Surrogate-model predictions

[ML-predicted r2SCAN+rVV10] tetragonal FePd(101)/PbFCl-type BaHBr(001) interface (remark: this method failed a lab check: work of separation): ideal work of separation = 0.58 J m-2